Surrogate-model predictions

With ML-predicted r²SCAN+rVV10, we obtain for a β-MoTe2(001)/Mg(10-11) stack an interfacial work of separation of 0.75 J/m2.

With ML-predicted r²SCAN+rVV10, we obtain for a GeSe(100)/hexagonal ZnS(0001)A stack an interfacial work of separation of 0.28 J/m2.

Calculations on a CuAl2(110)/Cu2CdGeSe4(001) stack with ML-predicted r²SCAN+rVV10 (remark: this method failed a lab check: work of separation) yield an interfacial work of separation of 0.98 J/m2.

With ML-predicted r²SCAN+rVV10, we obtain for a SrTiN2(001)/TiCoSb(110) stack an interfacial work of separation of 0.83 J/m2.

Calculations on a Pd2Si(0001)/CuAu3(111) stack with ML-predicted r²SCAN+rVV10 yield an interfacial work of separation of 2.52 J/m2.

Calculations on a Pt(100)/TaON(111) stack with ML-predicted r²SCAN+rVV10 (remark: this method failed a lab check: work of separation) yield an interfacial work of separation of 2.1 J/m2.

Calculations on a MgSb2O6(100)/PbClF(001) stack with ML-predicted r²SCAN+rVV10 yield an interfacial work of separation of 0.32 J/m2.

Calculations on a Zr3Te(110)/SrRuO3(100) stack with ML-predicted r²SCAN+rVV10 yield an interfacial work of separation of 4.1 J/m2.

Calculations on a Ru5Si3(100)/RbF(100) stack with ML-predicted r²SCAN+rVV10 (remark: this method failed a lab check: work of separation) yield an interfacial work of separation of 0.63 J/m2.

Calculations on Im-3m Ta(110) on R-3m TlSbTe2(0001) with ML-predicted r²SCAN+rVV10 (remark: this method failed a lab check: work of separation) yield an interfacial work of separation of 1.7 J/m2.

Calculations on Fd-3m LaMg2(111) on R-3m Sr3P2O8(0001) with ML-predicted r²SCAN+rVV10 (remark: this method failed a lab check: work of separation) yield an interfacial work of separation of 0.6 J/m2.

With ML-predicted r²SCAN+rVV10, we obtain for an IrO2(110)/AgI(110) stack (remark: this method failed a lab check: work of separation) an interfacial work of separation of 1.15 J/m2.